Estimated by a model fitted to DFT

ML-predicted r2SCAN+rVV10 run on SrPd2(100) [Fd-3m] grown on TaNi2(001) [I4/mmm] finished: work per unit area to separate the interface into two free surfaces = 3.15 J/m^2
ML-predicted r2SCAN+rVV10 run on ZrC(100) [Fm-3m] grown on SrP(10-10) [P-62m] (remark: this method failed a lab check: work of separation) finished: work per unit area to separate the interface into two free surfaces = 1.24 J/m^2
ML-predicted r2SCAN+rVV10 run on I4/mmm In(101) on P63/mmc TiSe(10-10) finished: work per unit area to separate the interface into two free surfaces = 0.79 J/m^2
ML-predicted r2SCAN+rVV10 run on Cu(110) [Fm-3m] grown on Co(10-10) [P6_3/mmc] finished: work per unit area to separate the interface into two free surfaces = 3.19 J/m^2
ML-predicted r2SCAN+rVV10 run on CrB4(101) [Pnnm] grown on RbF(100) [Fm-3m] (remark: this method failed a lab check: work of separation) finished: work per unit area to separate the interface into two free surfaces = 0.44 J/m^2
ML-predicted r2SCAN+rVV10 run on TaN(10-11) [P-6m2] grown on La2O3(0001) [P-3m1] (remark: this method failed a lab check: work of separation) finished: work per unit area to separate the interface into two free surfaces = 2.21 J/m^2
ML-predicted r2SCAN+rVV10 run on Ag(111) on RuSi(110) (caesium chloride structure) (remark: this method has passed no lab check, and failed one on pairs that react) finished: reversible work per unit area to separate the interface into two free surfaces = 2.26 J/m^2
ML-predicted r2SCAN+rVV10 run on TaC(100) [Fm-3m] grown on BaF2(110) [Fm-3m] (remark: this method failed a lab check: work of separation) finished: work per unit area to separate the interface into two free surfaces = 0.69 J/m^2